Machine-learning estimates for materials that may not exist (not first-principles results).

| crystal | space group | system | theory | remark | result |
|---|---|---|---|---|---|
| monoclinic Mg<sub>4</sub>Nb<sub>2</sub>O<sub>9</sub> | P2<sub>1</sub>/c | Mg and Nb on each other's sites, charge: 0 | ML-r²SCAN | - | energy to exchange two nearby atoms 1.29 eV |
| monoclinic Sb<sub>2</sub>Se<sub>3</sub> | C2/m | Sb and Se on each other's sites, charge: 0 | ML-r2SCAN+rVV10 | - | energy to exchange two nearby atoms 1.75 eV |
| orthorhombic BBe<sub>8</sub>Br<sub>3</sub>F<sub>16</sub>(101) slab | Pmm2 | - | ML-r²SCAN | - | surface energy 0.35 J/m2 |
| Ge/In<sub>0.1875</sub>Al<sub>0.8125</sub>As<sub>0.4375</sub>P<sub>0.5625</sub> heterojunction, pseudomorphic on GaAs<sub>0.5</sub>P<sub>0.5</sub>(001) | - | - | ML-HSE06+SOC | this method failed a lab check | hole barrier from the first layer into the second 1.36 eV |